However they are worded, all statements below give machine-learned estimates of the named method's results, not calculations or measurements. Some random noise has been added.

The ML-estimated DFT-r2SCAN value of the relaxed work of separation for Cr(110) in contact with TiB(210) across an interface containing S at a dose of 1.3e15 cm^-2 (remark: not checked against measurements) is about 1.6 J m-2.
When the Cu(111)/MoO3(100) junction incorporating Cl at 0.60 monolayer coverage (remark: not checked against measurements) is treated with ML-estimated DFT-r2SCAN, the work of separation (relaxed, with the impurity staying on whichever surface gives the lower energy) is 0.1 J m-2.
For the relaxed work of separation (impurity left on the energetically preferred surface) of YB6(111) coated with Bi(0001), with B at a dose of 7.8e14 cm^-2 at the boundary (remark: this method has passed no lab check, and failed one on pairs that react), ML-estimated r2SCAN+rVV10 yields 0.6 J m-2.
The ML-estimated r2SCAN+rVV10 result for the relaxed work of separation (cost per unit area of detaching the film, with the impurity on the more favourable face) of Cd(0001) bonded to YF3(010) with 6.0 atoms/nm² of Si in between (remark: this method failed a lab check: a work of adhesion's change between two substrates) is 0.3 J m-2.
The ML-estimated DFT-r2SCAN data give the relaxed separation work for Sr-terminated SrMoO3(001) covered first with 1.0e15 Mn atoms per square centimetre and then with Sb(0001) (remark: not checked against measurements) as 0.80 J m-2.
The entry for Au(111) on AlF3(01-12) with an amount of H equivalent to 0.15 ML trapped beneath the film (remark: this method failed a lab check: a work of adhesion's change between two substrates) records the ML-estimated r2SCAN+rVV10 interfacial work of separation (both surfaces relaxed, impurity retained by the one that binds it more strongly) as 0.36 J m-2.
With exchange and correlation described by ML-estimated r2SCAN+rVV10, the work of separation for Ir(111) on KCl(001) with S impurities at 2.1e14 cm⁻² between them (remark: this method failed a lab check: a work of adhesion's change between two substrates) is 0.2 J m-2.
The ML-estimated DFT-r2SCAN value of the relaxed interfacial work of separation for the Li(110)/α-silicon nitride-structured Si3N4(0001) interface after the addition of Mg at a dose of 8.7e14 cm^-2 (remark: not checked against measurements) is 1.1 J m-2.
Using ML-estimated r2SCAN+rVV10, we find that the relaxed work of separation (cost per unit area of detaching the film, with the impurity on the more favourable face) for TiN(001)/HfSi(111) with 9.3e14 atoms/cm² of O between film and substrate (remark: this method has passed no lab check, and failed one on pairs that react) is 1.2 J m-2.
ML-estimated r2SCAN+rVV10 relaxed work of separation (cost per unit area of detaching the film, with the impurity on the more favourable face) for the interface between W(110) and AlF3(01-12) containing 5.6 atoms/nm² of S (remark: this method failed a lab check: a work of adhesion's change between two substrates): about 0.44 J m-2.
For Bi(0001) deposited over Cl at an areal density of 10.0 nm^-2 on La2O3(0001) (remark: not checked against measurements), the ML-estimated DFT-r2SCAN separation energy per unit area (after relaxation, impurity kept on the side that minimizes the energy) is 0.79 J m-2.
The ML-estimated r2SCAN+rVV10 value of the interfacial work of separation for a film of In(101) on B-terminated Mo2B(001) with C impurities at 2.2e14 cm⁻² at the interface (remark: this method has passed no lab check, and failed one on pairs that react) is about 1.5 J m-2.
As for baddeleyite-structured HfO2(111) coated with TiAl(101), with Mn at an areal density of 11.3 nm^-2 at the boundary (remark: this method failed a lab check: a work of adhesion's change between two substrates), the separation energy per unit area (after relaxation, impurity kept on the side that minimizes the energy) with ML-estimated r2SCAN+rVV10 comes out at 2.1 J m-2.
ML-estimated DFT-r2SCAN work of separation (relaxed, with the impurity staying on whichever surface gives the lower energy) for Hf-terminated SrHfO3(010) coated with Ni(111), with O at 1/2 monolayer coverage at the boundary (remark: not checked against measurements): 0.8 J m-2.
Property: relaxed separation work (lower of the values for leaving the impurity on the film or on the substrate); system: the Au(001)/Sc2O3(110) interface after the addition of F at 10.3 atoms per nm² (remark: not checked against measurements); ML-estimated DFT-r2SCAN value: about 1.4 J m-2.
